Machine-learning estimates for known or invented materials (not calculations).

Calculations on YMgAuBr₄F₄ [P-1] (300 K) with ML-r2SCAN yield a median speed (heat carriers) of 1.77 km/s.

Calculations on Sn₃S₄ [P2₁/c] (300 K) with ML-r2SCAN+rVV10 yield a median speed (heat carriers) of 1.65 km/s.

With ML-r2SCAN, we obtain for LaMg₄AgTe₂Se₂ [P-1] (300 K) a median speed (heat carriers) of 1.75 km/s.

Calculations on Ba₄RaO₅ [I4/m] (300 K) with ML-r2SCAN yield a median speed (heat carriers) of 2.16 km/s.

With ML-r2SCAN+rVV10, we obtain for TiMoSe2S2 [P-6m2] (at 300 K) a median speed (heat carriers) of 3.12 km/s.

Calculations on MnFe3Se4 [Cm] (at 300 K) with ML-r2SCAN yield a median speed (heat carriers) of 1.72 km/s.

Calculations on KMg₃₀VS₃₂ [P4/mmm] (300 K) with ML-r2SCAN+U yield a median speed (heat carriers) of 3.72 km/s.

With ML-r2SCAN+rVV10, we obtain for Tl₂LaAcS₄ [P2/m] (300 K) a median speed (heat carriers) of 1.57 km/s.

With ML-r2SCAN, we obtain for Ca₃AlAs₃ [Pnma] (300 K) a median speed (heat carriers) of 2.49 km/s.

Calculations on Sc₂S₇ [P2₁/c] (300 K) with ML-r2SCAN+rVV10 yield a median speed (heat carriers) of 2.76 km/s.

With ML-r2SCAN+U, we obtain for ahlfeldite (NiSeO₃·2H₂O) (300 K) a median speed (heat carriers) of 2.64 km/s.

Calculations on CaNbSbO₆ [P-31c] (300 K) with ML-r2SCAN yield a median speed (heat carriers) of 2.99 km/s.

With ML-r2SCAN, we obtain for YGaO₃ [Fmm2] (300 K) a median speed (heat carriers) of 3.36 km/s.

Calculations on AgPbF5 [C2/c] (at 300 K) with ML-r2SCAN yield a median speed (heat carriers) of 1.66 km/s.

With ML-r2SCAN+U, we obtain for ZnMn₂GaO₆ [P1] (300 K) a median speed (heat carriers) of 3.74 km/s.

With ML-r2SCAN, we obtain for Ba₃Al₃Ge₂SbO₁₄ [P321] (300 K) a median speed (heat carriers) of 2.72 km/s.

With ML-r2SCAN, we obtain for chalcopyrite-type LiPN₂ (300 K) a median speed (heat carriers) of 6.09 km/s.

Calculations on MgInPTe [Pmn2₁] (300 K) with ML-r2SCAN+rVV10 yield a median speed (heat carriers) of 1.92 km/s.

With ML-r2SCAN, we obtain for GaF3 [P-3c1] (at 300 K) a median speed (heat carriers) of 3.11 km/s.

With ML-r2SCAN+rVV10, we obtain for TlGe2InSe6 [P1] (at 300 K) a median speed (heat carriers) of 1.201 km/s.

Calculations on K2Ca2IrO6 [C2/m] (at 300 K) with ML-r2SCAN yield a median speed (heat carriers) of 2.71 km/s.

Calculations on Ba(NO₄)F [C2/c] (300 K) with ML-r2SCAN+U yield a median speed (heat carriers) of 2.02 km/s.

With ML-r2SCAN, we obtain for AgBe₂InSe₄ [I-42m] (300 K) a median speed (heat carriers) of 1.91 km/s.

Calculations on Sr6HoSc(GaO3)6 [R-3] (at 300 K) with ML-r2SCAN yield a median speed (heat carriers) of 2.68 km/s.

Calculations on SrPbSiS₄ [P2₁2₁2₁] (300 K) with ML-r2SCAN yield a median speed (heat carriers) of 1.74 km/s.

With ML-r2SCAN, we obtain for Y₂InSbAu₂O₉ [Pnma] (300 K) a median speed (heat carriers) of 2.46 km/s.

With ML-r2SCAN+U, we obtain for Sr₃Zn₂Se₅ [Immm] (300 K) a median speed (heat carriers) of 1.94 km/s.

With ML-r2SCAN, we obtain for La4O4Te3 [P-1] (at 300 K) a median speed (heat carriers) of 1.97 km/s.

With ML-r2SCAN, we obtain for RbZnBe₃F₉ [P-6c2] (300 K) a median speed (heat carriers) of 2.04 km/s.

With ML-r2SCAN, we obtain for M-fergusonite SmTaO₄ (300 K) a median speed (heat carriers) of 2.71 km/s.

Calculations on CuInHfSe₃ [P2₁/m] (300 K) with ML-r2SCAN yield a median speed (heat carriers) of 1.42 km/s.

Calculations on Hf3Se3S2O [C2/m] (at 300 K) with ML-r2SCAN+rVV10 yield a median speed (heat carriers) of 2.27 km/s.